Estimates for ideal, clean interfaces

## hexagonal NiAs(101̄1) on top of hexagonal CdS(101̄0)
ML-predicted r²SCAN+rVV10 results
remark: this method failed a lab check: work of separation
work of separation: 1.04 J/m²

## cubic TiC(100) on top of hexagonal CaAgAs(101̄0)
ML-predicted r²SCAN+rVV10 results
remark: this method failed a lab check: work of separation
work of separation: 1.44 J/m²

## antifluorite K₂Te(111) on top of rhombohedral Ba₃Nb₂O₈(0001)
ML-predicted r²SCAN+rVV10 results
work of separation: 0.75 J/m²

## I-42m Ag2BaGeS4(110) on P21/c TaON(100)
ML-predicted r²SCAN+rVV10 results
work of separation: 0.69 J/m²

## B-terminated AlB₂(0001) covered by Sc(0001)
ML-predicted r²SCAN+rVV10 results
remark: this method has passed no lab check, and failed one on pairs that react
work of separation: 5.02 J/m²

## Pnma PtGe(101) on I41md NbP(103)
ML-predicted r²SCAN+rVV10 results
work of separation: 2.24 J/m²

## orthorhombic CrB(111) on top of hexagonal Hf₂S(101̄2)
ML-predicted r²SCAN+rVV10 results
work of separation: 3.84 J/m²

## diamond-type C(111) covered by AgMg(110)
ML-predicted r²SCAN+rVV10 results
remark: this method failed its lab check
work of separation: 1.01 J/m²